About these data: all values are estimated by a machine-learned model of the named method and are neither calculated nor measured. Some random noise has been added.

With the ML-estimated r²SCAN functional, the segregation energy (dopant energy at the best interface site minus that inside the semiconductor) for Zn at an interstitial site at the buried interface of ScCo-covered Si(110) (remark: an idealized interface) works out to -2.5 eV.
With exchange and correlation described by ML-estimated r²SCAN, the segregation energy per dopant atom for one Pt atom in an interstitial position at the buried interface of Y-covered Si(110) (remark: an idealized interface) is -3.2 eV.
Q: What is the ML-estimated r²SCAN interfacial segregation energy (energy at the preferred interface site, taking the semiconductor interior as zero) for Al substituting for Si at the junction of Zr0.9Al0.1O1.95 and Si(100) (remark: an idealized interface; a learned potential made the glass)? A: -0.9 eV.
With exchange and correlation described by ML-estimated r²SCAN, the best-site segregation energy for Zr0.9Al0.1O1.95 on Si(100) with a substitutional Ge atom at the interface (remark: an idealized interface; a learned potential made the glass) is 0.36 eV.
In the case of one Cr atom in an interstitial position sitting between the TaB film and the Si(110) surface (remark: an idealized interface), the dopant segregation energy from ML-estimated r²SCAN is -1.7 eV.
We consider Mg occupying one Ge site at the junction of V3Pd and Ge(110) (remark: an idealized interface), for which the ML-estimated r²SCAN minimum segregation energy (interface minus semiconductor interior, at the most favourable site) is -2.1 eV.
The solute segregation energy (energy with the dopant at its preferred interface site less that with it in the semiconductor) obtained with ML-estimated r²SCAN for an extra B atom between lattice sites at the interface between Rh (fcc) and SiGe(100) (remark: an idealized interface) is about -3.4 eV.
The ML-estimated r²SCAN number for the segregation energy (final minus initial energy as the dopant leaves the semiconductor interior for the best interface site) of a single Se atom replacing Si at the plane of contact between B0.9Hf0.1O1.55 and Si(100) (remark: an idealized interface; a learned potential made the glass) is -0.3 eV.
Turning to the Ti/SiGe(110) interface with P occupying one Si site (remark: an idealized interface), the ML-estimated r²SCAN interfacial segregation energy (energy at the preferred interface site, taking the semiconductor interior as zero) amounts to -1.6 eV.
Within ML-estimated r²SCAN, the best-site segregation energy for N on a host lattice site sitting between the HfZn2 (relaxed from COD 7221109) film and the Si(110) surface (remark: an idealized interface) comes to -2.7 eV.
At the ML-estimated r²SCAN level, the segregation energy (minimum dopant energy over interface sites minus its energy within the semiconductor) for the BaGe/Si(111) heterointerface hosting the Be-on-Si substitution (remark: an idealized interface) is -1.2 eV.
In ML-estimated r²SCAN, the best-site segregation energy (interface minus semiconductor interior) associated with one Ru atom in an interstitial position located at the Ge(110)/V3Si boundary (remark: an idealized interface) is about -3.4 eV.
The value we adopt for the ML-estimated r²SCAN solute segregation energy (energy with the dopant at its preferred interface site less that with it in the semiconductor) of Tl on Si(100) with the Ag_i defect at the interface (remark: an idealized interface) is -2.2 eV.
Method: ML-estimated r²SCAN; property: bulk-to-interface segregation energy; structure: interstitial W at the boundary between SiGe(100) and a film of Si0.2Ti0.8O2 (remark: an idealized interface; a learned potential made the glass); value: -0.9 eV.
Result for Ta at an interstitial site at the plane of contact between Nb (bcc) and Si(100) (remark: an idealized interface), ML-estimated r²SCAN level, segregation energy (minimum dopant energy over interface sites minus its energy within the semiconductor): about -2.3 eV.
